Machine-learning estimates, not calculations

ML-estimated r2SCAN+rVV10 run on LaMg3(111) grown on thorium(IV) nitride (0001) (remark: this method failed a lab check: work of separation) finished: work of separation W_sep = 1.4 J/m^2
ML-estimated r2SCAN+rVV10 run on Cmcm ZrSi(001) on I4/mcm W5Si3(100) finished: work of separation W_sep = 2.4 J/m^2
ML-estimated r2SCAN+rVV10 run on Pm-3m LiTl(110) on P4132 Nb3Al2C(100) finished: work of separation W_sep = 2 J/m^2
ML-estimated r2SCAN+rVV10 run on niobium carbide (100) grown on ZrNi3(10-10) finished: work of separation W_sep = 3.1 J/m^2
ML-estimated r2SCAN+rVV10 run on Cmcm YGe(001) on P42/nmc HfO2(100) (remark: this method failed a lab check: work of separation) finished: work of separation W_sep = 1.8 J/m^2
ML-estimated r2SCAN+rVV10 run on hafnium disilicide (010) grown on lithium peroxide (11-20) (remark: this method failed a lab check: work of separation) finished: work of separation W_sep = 5.5 J/m^2
ML-estimated r2SCAN+rVV10 run on chromium monoboride (111) grown on Ta2Ni(101) finished: work of separation W_sep = 5.2 J/m^2
ML-estimated r2SCAN+rVV10 run on antimony(0001) grown on cobalt distannide (100) finished: work of separation W_sep = 0.6 J/m^2
ML-estimated r2SCAN+rVV10 run on tin(100) on TiSi-terminated pentatitanium trisilicide (0001) (remark: this method has passed no lab check, and failed one on pairs that react) finished: work of separation W_sep = 1.8 J/m^2
ML-estimated r2SCAN+rVV10 run on copper(111) grown on La3TaO7(110) (remark: this method failed a lab check: work of separation) finished: work of separation W_sep = 1.1 J/m^2
ML-estimated r2SCAN+rVV10 run on Ir2Si(100) grown on scandium monosilicide (010) finished: work of separation W_sep = 4.7 J/m^2
ML-estimated r2SCAN+rVV10 run on tellurium trioxide (0001) grown on xenon(111) finished: work of separation W_sep = 0.2 J/m^2
ML-estimated r2SCAN+rVV10 run on Nb3Si2(100) grown on indium monoselenide (0001) (P63/mmc) (remark: this method failed a lab check: work of separation) finished: work of separation W_sep = 1.8 J/m^2
ML-estimated r2SCAN+rVV10 run on AuZn(110) grown on CoPt(100) finished: work of separation W_sep = 3.2 J/m^2
ML-estimated r2SCAN+rVV10 run on tantalum(100) grown on beryllium(0001) finished: work of separation W_sep = 3.7 J/m^2
ML-estimated r2SCAN+rVV10 run on Cmmm Nb5B6(010) on P-3m1 TiTe2(0001) finished: work of separation W_sep = 2.2 J/m^2
ML-estimated r2SCAN+rVV10 run on scandium monogermanide (111) grown on cadmium(0001) finished: work of separation W_sep = 1.1 J/m^2
ML-estimated r2SCAN+rVV10 run on YPd3(100) grown on Al5C3N(0001) (remark: this method failed a lab check: work of separation) finished: work of separation W_sep = 2.3 J/m^2
ML-estimated r2SCAN+rVV10 run on TiRe(111) grown on sodium lutetium sulfide (0001) (remark: this method failed a lab check: work of separation) finished: work of separation W_sep = 1 J/m^2
ML-estimated r2SCAN+rVV10 run on zirconium monotelluride (10-11) grown on tantalum(V) nitride (001) (remark: this method failed a lab check: work of separation) finished: work of separation W_sep = 3 J/m^2
ML-estimated r2SCAN+rVV10 run on Ba3In2O6(001) grown on calcium sulfide (100) finished: work of separation W_sep = 1.3 J/m^2
ML-estimated r2SCAN+rVV10 run on lanthanum tantalate (100) grown on cesium lead chloride (110) finished: work of separation W_sep = 0.7 J/m^2
ML-estimated r2SCAN+rVV10 run on BiTi8O7(010) grown on palladium monotelluride (10-10) finished: work of separation W_sep = 1.2 J/m^2
ML-estimated r2SCAN+rVV10 run on titanium(0001) grown on Pt2B(0001) finished: work of separation W_sep = 5.9 J/m^2